According to ML-r²SCAN+rVV10, the bismuth telluride (0001)/tungsten carbide (10-11) interface (remark: this method failed a lab check) has a work of separation (WoS) of 1.66 J m⁻².

According to ML-r2SCAN, a (116) slab of Ga2Rh2Ca in I4/mmm, tetragonal has a vacuum work function of 3.86 eV.

At the ML-r2SCAN level, the amorphous SiO2/HfO2 interface with 10.9×10¹⁴ scandium atoms per cm² added as an oxide layer (remark: a learned potential made the glass; this method failed a lab check; the HfO2 is largely crystalline) shows a threshold voltage shift ΔV_th of -0.118 V.

At the ML-r²SCAN+rVV10 level, a (010) slab of Cu2CaSiTeSe3 in Cm, monoclinic shows a surface energy per unit area of 0.57 J m⁻².

At the ML-HSE06 on a learned potential's paths level, O diffusion via vacancies in Sc2MgO4 in Cmcm, orthorhombic (ion charge: -2, path: the easiest) shows a barrier height for migration of 0.93 eV.

At the ML-r2SCAN level, VAgO4 in P4_2, tetragonal (temperature: 300) shows a mean κ_lat at 300 K with no phonon–isotope scattering (r2SCAN phonon BTE) of 3.04 W m-1 K-1.

According to ML-r2SCAN, Au8Sc6PdBaGe8 in C2/m, monoclinic has an estimated band gap E_g of 0.00 eV.

At the ML-r²SCAN+rVV10 level, GdLiRb2Cl6 in Fm-3m, cubic shows a m_e* of 17.9 m_0.